Approximate values: calculated results with some random noise added.

With approximate r²SCAN, the vacancy formation energy (VFE) for diffusion of the Ag_{Al}-V_{Al} complex in Al is 1.01 eV.
For diffusion of the In_{Nb}-V_{Nb} complex in Nb, the approximate r²SCAN vacancy formation energy (VFE) is 2.8 eV.
Approximate r²SCAN predicts the vacancy formation energy (VFE) for Mn migration by the vacancy mechanism in Ru (P63/mmc, hcp, on Ru's site, paired with a vacancy of Ru) to be 2.68 eV.
For Mo migration by the vacancy mechanism in Ta (Im-3m, bcc, on Ta's site, paired with a vacancy of Ta), approximate r²SCAN gives the vacancy formation energy (VFE) as about 2.87 eV.
Density functional theory with approximate r²SCAN puts the vacancy formation energy (VFE) for diffusion of the Ga_{Nb}-V_{Nb} complex in Nb at about 3.1 eV.
The value we adopt for the approximate r²SCAN vacancy formation energy (VFE) of diffusion of the Cr_{Pt}-V_{Pt} complex in Pt (remark: In r2SCAN the guest polarises the host, so that the supercell has 14 Bohr magnetons at the lowest form, and 8 at the saddle) is about 0.91 eV.
For Pt migration by the vacancy mechanism in Ir (Fm-3m, fcc, on Ir's site, paired with a vacancy of Ir), approximate r²SCAN gives the vacancy formation energy (VFE) as 1.72 eV.
Modelling diffusion of the Ag_{Cu}-V_{Cu} complex in Cu with approximate r²SCAN, one finds that the vacancy formation energy (VFE) is about 1.48 eV.
In approximate r²SCAN, the vacancy formation energy (VFE) associated with diffusion of the Ge_{Ta}-V_{Ta} complex in bcc Ta (Im-3m) is about 3.09 eV.
The approximate r²SCAN result for the vacancy formation energy (VFE) of diffusion of the Ag_{Rh}-V_{Rh} complex in Rh is 1.85 eV.
